Machine-learning estimates, not calculations

We ran ML-predicted hybrid DFT (HSE06) on the (C_Hf–Cuᵢ) defect complex in monoclinic HfO₂ (P2₁/c, no. 14) and found that its pairing energy (positive if bound) for (C_Hf–Cuᵢ)′′′′ from C_Hf′′′ + Cuᵢ′ is 2.95 eV.
We ran surrogate hybrid DFT (HSE06) on the (Ca_In–Lu_Ga) defect complex in InGaZnO₄ (P2/m, no. 10) (ordered alloy) and found that its pairing energy (positive if bound) for (Ca_In–Lu_Ga)× from Ca_In× + Lu_Ga× is 0.12 eV.
We ran ML-estimated hybrid DFT (HSE06) on the (In_Ga–Coᵢ) defect complex in wurtzite GaN and found that its pairing energy (positive if bound) for (In_Ga–Coᵢ)• from In_Ga× + Coᵢ• is 0.05 eV.
We ran ML-predicted hybrid DFT (HSE06) on P on Zr's site next to interstitial H in monoclinic ZrO2 (P21/c) and found that its pairing energy (positive if bound) for Fermi energy at mid-gap is 0.56 eV.
We ran ML-hybrid DFT (HSE06) on the (Cd_Al–La_Al) defect complex in alpha-Al₂O₃ and found that its pairing energy (positive if bound) for (Cd_Al–La_Al)• from Cd_Al× + La_Al• is 0.59 eV.
When the (P_Ga–Kᵢ) defect complex in monoclinic Ga₂O₃ is calculated with ML-hybrid DFT (HSE06), the pairing energy (positive if bound) for (P_Ga–Kᵢ)• from P_Ga× + Kᵢ• is 0.33 eV.
When the (S_C–Liᵢ) defect complex in 3C-SiC (F-43m, no. 216) is calculated with surrogate hybrid DFT (HSE06), the pairing energy (positive if bound) for (S_C–Liᵢ)••• from S_C•• + Liᵢ• is -0.96 eV.
When interstitial F next to interstitial Fe in diamond cubic Si (Fd-3m) is calculated with estimated hybrid DFT (HSE06), the pairing energy (positive if bound) for (Fᵢ–Feᵢ)× from Fᵢ′ + Feᵢ• is 1 eV.